Surrogate-model predictions

Compound; Symmetry; Case; Theory; Remark; Result
β-Ga2O3; -; first-neighbour pair formed by Mn occupying one Ga site and Cu at a site normally held by Ga; ML-estimated HSE06; shallow levels aren't counted; transition level above valence band (+2/+1) 0.54 eV
GeO2; P42/mnm; Be(Ge) diffusing via V(Ge), q = -6, rutile; estimated HSE06; -; migration barrier 2.25 eV
3C-SiC; F-43m; first-neighbour pair formed by the Sn_C substitutional defect and a single Be atom replacing Si; ML-estimated HSE06; shallow levels aren't counted; energy of the -1/-2 transition below the conduction band bottom 0 eV
zircon-type ZrSiO4; -; aluminum replacing a zirconium atom paired with gallium replacing a silicon atom; ML-estimated HSE06; -; fixed-charge binding energy for Al_Zr(0) + Ga_Si(-1) → Al_Zr–Ga_Si(-1) 0.48 eV
hexagonal BN; -; As_N-O_N complex; ML-estimated HSE06; -; binding energy at E_F = the valence band's top -0.74 eV
monoclinic HfO2; -; nearest-neighbor pair of a Si atom occupying a Hf site and substitutional Sc on the Hf sublattice; surrogate HSE06; -; binding energy (attraction positive) for Sc_Hf(-1) + Si_Hf(-2) → Sc_Hf–Si_Hf(-3) -0.19 eV
θ-Al2O3; -; substitutional Re on the Al sublattice beside a P_Al substitution; ML-HSE06; -; binding energy of the neutral pair 0.76 eV
bixbyite In2O3; Ia-3; first-neighbour pair formed by the Ca_In substitutional defect and the Ca_In substitutional defect; ML-estimated HSE06; -; binding energy in the neutral charge state 0.9 eV